Machine-learning estimates for real and hypothetical materials.

When VAgRb₂S₄ (Fddd) is calculated with ML-r²SCAN+rVV10, the conduction-band effective mass is 4.7 m0.
When the cubic CoSi (100)/orthorhombic La₃TaO₇ (001) interface is calculated with ML-r²SCAN+rVV10 (remark: this method failed a lab check), the ideal work of separation is 1.44 J/m2.
When antisite F on the Ru sublattice in RuMgAgF₆ (P3̄1c) is calculated with ML-DD-RSH-CAM (remark: further charges may be stable), the (+1/0) CTL above the VBM is 1.56 eV.
When the (110) surface plane of SiTaTc₂ (Fm3̄m) is calculated with ML-r²SCAN, the Ead of H using r²SCAN is -0.94 eV.
We ran ML-r²SCAN on Ba3Pd4Rh2 (C2/m) and found that its bare plasma frequency ωpl is 2.21 eV.
When LaTa7O19 (Amm2) is calculated with ML-r²SCAN, the high-frequency dielectric constant is 5.18.
We ran ML-r²SCAN with hybrid band edges on amorphous Pr2O3 on GaN (remark: a learned potential made the glass; this method failed a lab check; 4f levels left out) and found that its CBO (insulator relative to the semiconductor) is 1.36 eV.
When Al₂Ga₃Sc₄La₆BO₂₄ (I4̄) is calculated with ML-HSEsol, the predicted E_gap is 5.29 eV.
We ran ML-r²SCAN on Ti₃Mg on top of a-SiO₂ (remark: a learned potential made the glass) and found that its unrelaxed W_sep is 1.93 J/m2.
When V₂ZnMgO₆ (Cm) is calculated with ML-r²SCAN+U, the formation energy per atom is -2.41 eV per atom.
When Sn₄CaBa₂₃O₃₂ (Cmmm) is calculated with ML-r²SCANh, the formation energy per atom is -2.64 eV per atom.
We ran ML-r²SCAN on Ti₂Ag₃LiO₆ (Cmc2₁) (remark: without LO-TO splitting) and found that its top zone-centre optical mode is 736 cm-1.
When Zr on Dy's site in RbDyZnSe3 (Cmcm) is calculated with an ML model of the study of a defect (r²SCAN+rVV10, against HSE06's band edges, with one trapped carrier's self-interaction removed) (remark: further charges may be stable), the energy of formation of the defect with the Fermi energy at the gap centre, in the growth limit that favours it is 0.06 eV.
We ran an ML model of a dielectric-dependent hybrid + spin-orbit coupling on the junction between β-Ga₂O₃ and β-AlGa₀.₇₅In₀.₂₅O₃ (substrate: β-Ga₂O₃(2̄01)) (remark: this method failed a lab check) and found that its valence-band edge of the first layer above that of the second layer is 0.05 eV.
When Ba6Ta5Nb3N5O16 (I4mm) is calculated with ML-r²SCAN, the predicted E_gap is 0.00 eV.
When Pm-3m RbMnF3(100) on Pnma PbCl2(001) is calculated with ML-r²SCAN+rVV10 (remark: this method failed a lab check), the ideal work of separation is 0.56 J/m2.
We ran ML-r²SCAN on Ni₅₈Zr₄₂ metallic glass (at.%) (remark: a learned potential made the glass) and found that its dens. is 7.79 g/cm^3.
We ran ML-r²SCAN with HSE06's shift on a-(La₂O₃)₀.₅₃₈(SiO₂)₀.₄₆₂ (remark: a learned potential made the glass; this method failed a lab check) and found that its predicted Tauc band gap is 5.60 eV.
When the (111) surface plane of Ti₅YN₄ (P1̄) is calculated with ML-PBEsol, the workfunction is 3.12 eV.
We ran ML-r²SCAN on InCl3 (Pm-3m) and found that its predicted E_gap is 2.86 eV.
We ran ML-HSE06 on Gd on Tl's site in TlPb2BiO4 (P4mm) (remark: further charges may be stable; 4f levels left out) and found that its (+1/0) CTL above the VBM is 1.76 eV.
We ran ML-HSE06 with spin-orbit coupling where it matters, averaged at 300 K, over all directions on In₂GeTe (I4̄2d) and found that its average hole effective mass (HSE06) is 0.40 m0.
When AuIn₂ in contact with InGaP₂ (110) is calculated with ML-r²SCAN, the interface energy is 0.73 J/m2.
When the (010) surface plane of AlAgTeS (Cc) (from the bulk band edges) is calculated with ML-r²SCAN, the ionization potential (IP) is 5.73 eV.